A fitted model's guesses for materials that may not exist

We ran ML-r²SCAN on C5H5NOS (Pna21) (at 300 K) and found that its isotopically pure lattice thermal conductivity is 1.5 W/mK. When BiGaIrSe6 (P-31c) is calculated with ML-r²SCAN, the E_form is -0.3 eV atom⁻¹. When the MnSi/CdSe (0001) interface is calculated with ML-r²SCAN, the specific interface energy γi is 1.9 J/m2. When Ta₁₁CaSi₂₄ (C2, monoclinic) is calculated with ML-r²SCAN, the E_form is -0.4 eV atom⁻¹. We ran ML-r²SCAN on a neutral missing Ba atom (VBa) in Zn₄Pd₁₃Ba₆ (C2/c, monoclinic) (Ba-rich conditions) and found that its defect formation enthalpy ΔHf is 2.6 eV. When HgH₁₆C₂₂I₂N₃ (P1̄, triclinic) is calculated with ML-r²SCAN+rVV10, the elastic shear modulus is 6 GPa. We ran ML-r²SCAN on CoHg₂BaO₆ (P2₁/c, monoclinic) and found that its compression modulus is 64 GPa. We ran ML-r²SCAN+rVV10 on the (001) surface of InSb2S4I (C2/m) (from the bulk band edges) and found that its E_vac − E_VBM is 6.1 eV. When Fe₄CeP₁₂ (Im3̄, cubic) is calculated with ML-r²SCAN, the r2SCAN high-frequency relative permittivity is 22. When orthorhombic CaTiO₃ (010) on top of cubic Bi₄Ge₃O₁₂ (100) is calculated with ML-r²SCAN+rVV10 (remark: this method failed a lab check), the W_sep is 1.2 J/m2. When amorphous In0.9Hf0.1O1.55 on InGaAs2 is calculated with ML-r²SCAN with hybrid band edges (remark: a learned potential made the glass; this method failed a lab check), the electron tunneling barrier is -0.2 eV. When Sr₃Li₂Ge₃ (Cmcm, orthorhombic) is calculated with ML-r²SCAN, the predicted bandgap is 0.0 eV. When cubic MgAu (110) on top of tetragonal BiOF (001) is calculated with ML-r²SCAN+rVV10 with HSE06 band edges (remark: this method failed a lab check), the Schottky barrier to the conduction band is 0.2 eV. We ran ML-r²SCAN+rVV10 on Ca at infinite dilution in Sb (antimony) (R3̄m, rhombohedral) and found that its solution enthalpy referenced to the pure solute element is -1.1 eV. We ran ML-r²SCAN+U on Ti6IrTaO16 (C2) and found that its compression modulus is 222 GPa. We ran ML-r²SCAN on the Ni host with P solute at T = 650 K and found that its intergranular segregation free energy is -1.0 eV. When antisite S on the Mn sublattice (SMn) in MnBa₂S₃ (Pnma, orthorhombic) (optimal growth conditions for forming the defect) is calculated with ML-r²SCAN+rVV10 with HSE06 band edges (remark: further charges may be stable), the formation energy with the Fermi level at midgap is 1.5 eV. When Sc35Zn4Bi5Sb28S8 (Pmm2) is calculated with ML-HSE06, the predicted bandgap is 0.0 eV. We ran ML-r²SCAN+rVV10 on SnMg₂K₇GeP₇ (Pc, monoclinic) and found that its hole effective mass mp* is 2.3 m₀. When non-crystalline Zr₀.₆₅La₀.₁₈Si₀.₁₇O₀.₉₅₅N₀.₆₃₇ is calculated with ML-r²SCAN+rVV10 (remark: a learned potential made the glass), the energy of formation is -2.7 eV atom⁻¹. When Ru₃SnBaO₉ (P6̄c2, hexagonal) is calculated with ML-r²SCAN, the αV/3 at 300 K is 5 ppm/°C. We ran ML-r²SCAN on AlCuPdGa₃Er₃ (P6̄, hexagonal) (remark: 4f levels left out) and found that its predicted bandgap is 0.0 eV. When Nb at infinite dilution in α-tantalum is calculated with ML-r²SCAN, the solution enthalpy referenced to the pure solute element is 0.1 eV. When SnRh₆Hf₅ (Immm, orthorhombic) is calculated with ML-r²SCAN, the unscreened plasma frequency is 3.2 eV.